Surrogate-model predictions

| Compound | Space group | System | Method | Remark | Result |
|---|---|---|---|---|---|
| hafnium oxide | Pca2_1 | interstitial vanadium diffusion, polar orthorhombic, charge state 0 | ML-estimated HSE06 | - | migration barrier 2.28 eV |
| silicon carbide | F-43m | interstitial hafnium (Hf_{i}) diffusion, 3C, charge state 0 | ML-predicted r2SCAN | - | migration barrier 1.74 eV |
| α-alumina | - | B_{Al}-Ti_{Al} associate | ML-HSE06 | shallow levels aren't counted | (1−/2−) defect level above the top of the valence band 7.53 eV |